Estimates, from a fitted model

# ML-estimated volume modulus [GPa]
AgCd₃Ce₅ [P6₃/mcm] 41.4
Co2.59Al0.41O4 232
AgFe(SiO₃)₂ 117
Zn₂GeS₄ 53
K₅AgTe₁₂ 18.9
Ni3Al2Te2 64
Ga₁.₈Al₀.₂ZnSe₄ 48.6
Pd₃Pt₅ 253
ZnCuO₂ 125
CeI₀.₅Pt₂.₅Sn 109
K₂SBr₆ 16.4
Zr₂.₈₆N₃.₁₁O₀.₈₉ 218
Ta₀.₉₄Mg₀.₀₆ 194
Ba₃Ca₂Si₂N₆ 86
YIO 37.8
Ca₃C₁₂H₁₁O₈ 28.7
chlorine pentafluoride 8.1
YRh₂B₂C 210
WSi₃ 196
Hf0.8Nb0.2Ta2 157
K₂Zn₂SiO₅ 73
CrAuP6 100
Mg0.52Co0.48O 165
PtCr₂O₄ 200
Zr₆O₅ 190
TiCoBO₅ 157
V2Fe2P2O13 74
BiO₃ 89
Zn(BrO₃)₂ 20.8
Sc₀.₅Zr₀.₉F₃.₁ 70
Ti₁.₀₀₇Se₀.₁₅S₁.₈₅ 48.1
Zn₀.₅Fe₀.₅Cr₂O₄ [Fd3̄m] 197